Surrogate-model predictions

* 4H-SiC, pair made of a C antisite on the Si site and Ga substituting for C (C_Si–Ga_C): surrogate HSE06 (remark: shallow levels aren't counted) (1+/0) level relative to the valence band maximum 0.7 eV
* monoclinic HfO2, diffusion of O-site As via O vacancies, 1+ charge state: estimated r²SCAN migration barrier 2.76 eV
* diamond-cubic Si, migration of the Al interstitial, 1- charge state: ML-HSE06 migration barrier 1.05 eV
* zinc-blende InP in F-43m, N on P's site next to a vacancy of P: ML-estimated HSE06 binding energy (neutral pair from neutral constituents, isolated defects minus complex) 0.19 eV
* zinc-blende ZnSe, migration of the Si interstitial, 2- charge state: ML-HSE06 migration barrier 0.97 eV
* zinc-blende CdTe, migration of the Mn interstitial, 3+ charge state: surrogate r²SCAN migration barrier 0.78 eV
* zinc-blende GaAs in F-43m, pair made of Sc substituting for Ga and Ta substituting for Ga (Sc_Ga–Ta_Ga): estimated HSE06 binding energy ((Sc_Ga-Ta_Ga)²⁺ from Sc_Ga⁰ + Ta_Ga²⁺, isolated defects minus complex) 0.04 eV
* θ-Al2O3, pair made of P substituting for Al and Sn substituting for Al (P_Al–Sn_Al): estimated HSE06 (remark: shallow levels aren't counted) (1+/1−) level's depth below the conduction band minimum 1.59 eV
* cubic diamond (C), pair made of a Co interstitial and a H interstitial (Co_i–H_i): surrogate HSE06 (remark: shallow levels aren't counted) (1+/0) level relative to the valence band maximum 1.98 eV
* monoclinic ZrO2 in P21/c, pair made of Li substituting for Zr and a Zr vacancy (Li_Zr–V_Zr): ML-estimated HSE06 binding energy (Fermi energy at the conduction band edge, isolated defects minus complex) -1.4 eV
* c-BN, pair made of Ge substituting for B and P substituting for B (Ge_B–P_B): estimated HSE06 binding energy (Fermi energy at mid-gap, isolated defects minus complex) -1.6 eV
* bixbyite Sc2O3, migration of the Cl interstitial, 3+ charge state: estimated r²SCAN migration barrier 1.97 eV
* Ga1 In1 O4 Zn1 in P2/m, pair made of B substituting for In and Sr substituting for Zn (B_In–Sr_Zn), ordered alloy phase: surrogate HSE06 binding energy ((B_In-Sr_Zn)⁰ from B_In⁰ + Sr_Zn⁰, isolated defects minus complex) 0.58 eV
* diamond-cubic Ge in Fd-3m, vacancy of Ge next to interstitial C: ML-predicted HSE06 binding energy ((V_Ge-C_i)⁰ from V_Ge¹⁻ + C_i¹⁺, isolated defects minus complex) 2.72 eV
* cubic CaF2, pair made of Be substituting for Ca and O substituting for F (Be_Ca–O_F): ML-estimated HSE06 (remark: shallow levels aren't counted) (2+/1+) level relative to the valence band maximum 1.28 eV
* cassiterite (SnO2), pair made of In substituting for Sn and Si substituting for Sn (In_Sn–Si_Sn): ML-HSE06 (remark: shallow levels aren't counted) (0/1−) level's depth below the conduction band minimum 1.8 eV
* 2H-WSe2 in P63/mmc, Cu on W's site next to O on Se's site: ML-estimated HSE06 (remark: shallow levels aren't counted) (1−/2−) level relative to the valence band maximum 0.86 eV
* bixbyite In2O3, migration of the W interstitial, 6+ charge state: ML-estimated HSE06 migration barrier 1.69 eV
* wurtzite GaN, pair made of a Cu interstitial and a H interstitial (Cu_i–H_i): ML-estimated HSE06 binding energy (Fermi energy at mid-gap, isolated defects minus complex) -0.1 eV
* bulk 2H-MoS2, migration of the Ta interstitial, 5+ charge state: ML-predicted HSE06 migration barrier 1.54 eV
* quartz (SiO2) in P3221, pair made of Hf substituting for Si and Y substituting for Si (Hf_Si–Y_Si): surrogate HSE06 (remark: shallow levels aren't counted) acceptor ionization energy (0/1−) 2.44 eV
* rock-salt MgO, migration of the Sn interstitial, neutral charge state: ML-estimated r²SCAN migration barrier 0.69 eV
* rutile GeO2 in P42/mnm, pair made of Ag substituting for Ge and C substituting for O (Ag_Ge–C_O): ML-estimated HSE06 binding energy ((Ag_Ge-C_O)²⁺ from Ag_Ge²⁻ + C_O⁴⁺, isolated defects minus complex) 5.39 eV
* β-Ga2O3 in C2/m, pair made of Ag substituting for Ga and Mg substituting for Ga (Ag_Ga–Mg_Ga): ML-estimated HSE06 binding energy ((Ag_Ga-Mg_Ga)⁰ from Ag_Ga⁰ + Mg_Ga⁰, isolated defects minus complex) 0.51 eV
* 2H-AlN, pair made of O substituting for N and Sn substituting for Al (O_N–Sn_Al): ML-HSE06 (remark: shallow levels aren't counted) (0/2−) level's depth below the conduction band minimum 0.34 eV
* alpha-SnO in P4/nmm, pair made of Ga substituting for Sn and S substituting for O (Ga_Sn–S_O): estimated HSE06 binding energy ((Ga_Sn-S_O)⁰ from Ga_Sn⁰ + S_O⁰, isolated defects minus complex) 0.27 eV
* Cu2 O1 in Pn-3m, pair made of F substituting for O and a H interstitial (F_O–H_i): estimated HSE06 binding energy (Fermi energy at the valence band edge, isolated defects minus complex) -0.36 eV
* O4 Si1 Zr1 in I41/amd, pair made of Br substituting for O and a Zr interstitial (Br_O–Zr_i): ML-estimated HSE06 (remark: shallow levels aren't counted) (1+/0) level relative to the valence band maximum 5.36 eV
* tetragonal SrTiO3, migration of the In interstitial, 1+ charge state: ML-estimated HSE06 migration barrier 0.99 eV
* hexagonal La2O3 in P-3m1, Be on La's site next to Ta on La's site: estimated HSE06 (remark: shallow levels aren't counted) (3+/1+) level relative to the valence band maximum 0.91 eV
* zinc-blende AlAs in F-43m, pair made of Ag substituting for Al and an Al antisite on the As site (Ag_Al–Al_As): estimated HSE06 (remark: shallow levels aren't counted) acceptor ionization energy (0/1−) 1.15 eV
* HfSiO4 in I41/amd, Cd migration by the interstitial mechanism, zircon-type, charge 0: surrogate r²SCAN migration barrier 0.31 eV